formula  symmetry  case  method  remark  result
Y₂Ge₂O₇ (yttrium pyrogermanate)  No. 14  (101̄) face, from the bulk band edges  ML-HSE06  -  ionization energy 8.3 eV
Ni with Au in solid solution (650 K)  -  -  ML-r²SCAN  -  intergranular segregation free energy -0.6 eV
Na2SiO3  P21/m  at 300 K  ML-r²SCAN  -  isotopically pure lattice thermal conductivity 4 W/m-K
Si0.4375Ge0.5625/Si0.5Ge0.5 on Si(001)  -  -  ML-HSE06 + spin-orbit coupling  this method failed a lab check  valence-band edge of the first layer above that of the second layer 0.1 eV
Ta2NiGa3  R3  (0001) surface  ML-r²SCAN  -  surface energy per unit area 1.9 J/m²
Zr  Im-3m  dilute Mn solute  ML-r²SCAN  -  ΔH_sol (elemental solute reference) 0.2 eV
C₁₅H₁₄N₄O₄  No. 2  -  ML-HSE06  -  static dielectric constant ε_0 4.2
RaHfO₃  No. 19  (100) face, from the bulk band edges  ML-HSE06  -  ionization energy 5.9 eV